formula; space group; system; method; remark; (+/0) level relative to the valence band maximum [eV]
zinc selenate; Pmn2₁; N-for-O substitution (NO); ML-HSE06 hybrid DFT; further charges may be stable; 1.3
TlVO(SO₄)₂; P2₁2₁2₁; F-for-O substitution (F_O); ML-HSE06 hybrid DFT; further charges may be stable; 1.4
CrSi4O11; P21; Cr vacancy; ML-HSE06 hybrid DFT; further charges may be stable; 1.7
Dy₃YN₄; P6₃/mmc; N vacancy (VN); ML-DD-RSH-CAM; "further charges may be stable; 4f levels left out"; 1.5
Cd4TeSe2S; I-42m; Br on Se's site; ML-HSE06 hybrid DFT; further charges may be stable; 1.5
BaSr₄Au₂O₈; I4/mmm; vanadium-for-Sr substitution; ML-HSE06 hybrid DFT; further charges may be stable; 1.7
ordered Hg₀.₅Zn₀.₅Te; P3m1; Te self-interstitial (Teᵢ); ML-HSE06 hybrid DFT; further charges may be stable; 0.2
Bi₂OS₂; P4/nmm; As-for-S substitution (AsS); ML-r2SCAN+rVV10 with HSE06 band edges; further charges may be stable; 0.4
zinc tin diphosphide; I4̄2d; Sn vacancy (VSn); ML-r2SCAN with HSE06 band edges; further charges may be stable; 0.3
SrY2O4; Cmcm; Hf on Y's site; ML-DD-RSH-CAM; further charges may be stable; 5.8
PdGeS₃; C2/m; N-for-Ge substitution (NGe); ML-DD-RSH-CAM; further charges may be stable; 1.1
Ca₂ThHg₂Se₆; P2/c; Se on the Hg site (SeHg); ML-r2SCAN+rVV10 with HSE06 band edges; further charges may be stable; 0.6
lithium tetrathioantimonate; P2₁; F-for-S substitution (FS); ML-r2SCAN with HSE06 band edges; further charges may be stable; 1.6
Hf₂N₂Te; Immm; Te vacancy (VTe); ML-HSE06 hybrid DFT; further charges may be stable; 1.4
SrBe2N2; I4/mcm; S on N's site; ML-r2SCAN with HSE06 band edges; further charges may be stable; 3.1
PbSe; Fm-3m; Ho on Pb's site; ML-HSE06 hybrid DFT; "further charges may be stable; 4f levels left out"; 0.7